Surrogate-model predictions for materials that may not exist:

an ML model of a learned potential predicts that amorphous Y0.47La0.33Sc0.2O0.965N0.357 has a mass density of 5.0 g/cm³. ML-DFT-r2SCAN gives LuAP perovskite(111) a VBM depth below vacuum of 6.5 eV. ML-DD-RSH-CAM predicts that Cu_i in PtSiSb (space group Pbca) (remark: further charges may be stable) has a charge-state transition level (+1/0) referenced to the VBM of 0.3 eV. ML-DFT-r2SCAN predicts that InAlP2(110) with a NbAl3 overlayer has a specific interfacial energy of 1.2 J m-2. ML-r2SCAN with HSE06 band edges predicts that InAlP2(001) with a Ti2Ga overlayer (remark: this method failed a lab check) has an n-type barrier height of 1.0 eV. ML-r2SCAN+rVV10 gives Va_Ca× in CaSnS (space group P6/mmm) (Ca-rich growth conditions) a defect formation energy of 4.3 eV. ML-r2SCAN+rVV10 with HSE06 band edges gives tetragonal ZnGa2Se4(100) on tetragonal ZrO2(001) a ΔEv (film relative to the substrate) of 2.3 eV. ML-DFT-r2SCAN gives a neutral Pd vacancy in AsPd3S6 (space group P21/c) (Pd-rich) a defect formation energy of 1.4 eV.